{"formula": "Ca6Tm2O", "sg": "Fm-3m, cubic", "case": "Ca diffusing interstitially, path: the easiest", "xc": "ML-r2SCAN on a learned potential's paths", "migration barrier [eV]": 0.2}
{"formula": "Ba2Mn6O13", "sg": "C2/m, monoclinic", "case": "Ba vacancy migration, ion charge: 2, path: the easiest", "xc": "ML-HSE06 on a learned potential's paths", "migration barrier [eV]": 1.8}
{"formula": "Ba2SrIrO6", "sg": "Fm-3m, cubic", "case": "Ir vacancy migration, ion charge: 1, path: the easiest", "xc": "ML-r2SCAN on a learned potential's paths", "migration barrier [eV]": 2.7}
{"formula": "BaNb2O6", "sg": "C2/m", "case": "O migration by the vacancy mechanism, charge: -2, path: the easiest", "xc": "ML-HSE06 on a learned potential's paths", "migration barrier [eV]": 0.6}
{"formula": "MnFeSe4", "sg": "P2/m, monoclinic", "case": "Se diffusing interstitially, path: the easiest", "xc": "ML-r2SCAN+rVV10 on a learned potential's paths", "migration barrier [eV]": 0.4}
{"formula": "Nb2GaP", "sg": "P63/mmc, hexagonal", "case": "Ga vacancy migration, path: the easiest", "xc": "ML-r2SCAN on a learned potential's paths", "migration barrier [eV]": 1.0}
{"formula": "MgCdTe2", "sg": "P-4m2", "case": "Te migration by the interstitial mechanism, path: the easiest", "xc": "ML-HSE06 on a learned potential's paths", "migration barrier [eV]": 0.3}
{"formula": "BaSr2MgO4", "sg": "Cmmm, orthorhombic", "case": "O vacancy migration, ion charge: -2, path: the easiest", "xc": "ML-r2SCAN on a learned potential's paths", "migration barrier [eV]": 0.7}
{"formula": "Ga8N7P", "sg": "F-43m, cubic", "case": "Ga vacancy migration, ion charge: 3, path: the easiest", "xc": "ML-HSE06 on a learned potential's paths", "migration barrier [eV]": 2.3}
{"formula": "TmAlO3", "sg": "Pnma", "case": "O migration by the vacancy mechanism, charge: -2, path: the easiest", "xc": "ML-HSE06 on a learned potential's paths", "migration barrier [eV]": 0.7}
{"formula": "Ca4SnS5", "sg": "C2/m, monoclinic", "case": "Sn vacancy migration, ion charge: 1, path: the easiest", "xc": "ML-HSE06 on a learned potential's paths", "migration barrier [eV]": 2.1}
{"formula": "RbYGaTe2Se", "sg": "P63/mmc, hexagonal", "case": "Te diffusing interstitially, path: the easiest", "xc": "ML-HSE06 on a learned potential's paths", "migration barrier [eV]": 0.4}
{"formula": "Ba2Mg2OSe2F2", "sg": "I4/mmm", "case": "Ba migration by the interstitial mechanism, charge: 2, path: the easiest", "xc": "ML-HSE06 on a learned potential's paths", "migration barrier [eV]": 0.7}
{"formula": "Li2O2", "sg": "Pbca", "case": "O migration by the vacancy mechanism, charge: 2, path: the easiest", "xc": "ML-HSE06 on a learned potential's paths", "migration barrier [eV]": 1.0}
{"formula": "zinc monoselenide", "sg": "R-3m, rhombohedral", "case": "Zn vacancy migration, ion charge: 2, path: the easiest", "xc": "ML-r2SCAN on a learned potential's paths", "migration barrier [eV]": 0.8}
{"formula": "Sr3Cu2", "sg": "R-3", "case": "Sr migration by the interstitial mechanism, path: the easiest", "xc": "ML-r2SCAN on a learned potential's paths", "migration barrier [eV]": 0.2}
{"formula": "Al5Th3P", "sg": "P63mc", "case": "Al migration by the interstitial mechanism, charge: 3, path: the easiest", "xc": "ML-HSE06 on a learned potential's paths", "migration barrier [eV]": 0.6}
{"formula": "Ta2Pd2C", "sg": "P-3m1, trigonal", "case": "Pd diffusing interstitially, path: the easiest", "xc": "ML-r2SCAN on a learned potential's paths", "migration barrier [eV]": 0.5}
{"formula": "SrAl16In2Sb2P16", "sg": "C2/c, monoclinic", "case": "Sb vacancy migration, ion charge: 3, path: the easiest", "xc": "ML-r2SCAN+rVV10 on a learned potential's paths", "migration barrier [eV]": 2.1}
{"formula": "Ag2SiSe3", "sg": "P21/c", "case": "Ag migration by the vacancy mechanism, charge: 1, path: the easiest", "xc": "ML-HSE06 on a learned potential's paths", "migration barrier [eV]": 0.2}
{"formula": "SmNiZn", "sg": "P-62m, hexagonal", "case": "Ni vacancy migration, path: the easiest", "xc": "ML-r2SCAN on a learned potential's paths", "migration barrier [eV]": 1.0}
{"formula": "VPt3", "sg": "I4/mmm, tetragonal", "case": "Pt vacancy migration, path: the easiest", "xc": "ML-r2SCAN on a learned potential's paths", "migration barrier [eV]": 1.6}
{"formula": "ZnOsV2", "sg": "P21/c, monoclinic", "case": "Zn vacancy migration, path: the easiest", "xc": "ML-HSE06 on a learned potential's paths", "migration barrier [eV]": 0.8}
{"formula": "Zn3WN4", "sg": "Pmn21, orthorhombic", "case": "Zn vacancy migration, ion charge: 2, path: the easiest", "xc": "ML-r2SCAN on a learned potential's paths", "migration barrier [eV]": 1.2}
{"formula": "Ti2Ge3Si", "sg": "Pmma, orthorhombic", "case": "Ge vacancy migration, path: the easiest", "xc": "ML-r2SCAN on a learned potential's paths", "migration barrier [eV]": 0.3}
{"formula": "LiBGe2O6", "sg": "P4/mnc, tetragonal", "case": "Li vacancy migration, ion charge: 1, path: the easiest", "xc": "ML-HSE06 on a learned potential's paths", "migration barrier [eV]": 1.1}
{"formula": "CsHgF3", "sg": "Pm-3m, cubic", "case": "F vacancy migration, ion charge: -1, path: the easiest", "xc": "ML-r2SCAN on a learned potential's paths", "migration barrier [eV]": 0.3}
{"formula": "BeSc2Se4", "sg": "Pnma, orthorhombic", "case": "Se diffusing interstitially, path: the easiest", "xc": "ML-r2SCAN+rVV10 on a learned potential's paths", "migration barrier [eV]": 0.4}
{"formula": "SrCoN", "sg": "Pnma, orthorhombic", "case": "N vacancy migration, path: the easiest", "xc": "ML-r2SCAN on a learned potential's paths", "migration barrier [eV]": 1.9}
{"formula": "MgHg3S4", "sg": "P-43m, cubic", "case": "Mg diffusing interstitially, ion charge: 2, path: the easiest", "xc": "ML-HSE06 on a learned potential's paths", "migration barrier [eV]": 0.8}
{"formula": "BaMnS2", "sg": "Pnma", "case": "Ba migration by the interstitial mechanism, charge: 2, path: the easiest", "xc": "ML-r2SCAN+rVV10 on a learned potential's paths", "migration barrier [eV]": 0.7}
{"formula": "ScLuN2", "sg": "P4/mmm, tetragonal", "case": "N vacancy migration, path: the easiest", "xc": "ML-r2SCAN on a learned potential's paths", "migration barrier [eV]": 2.8}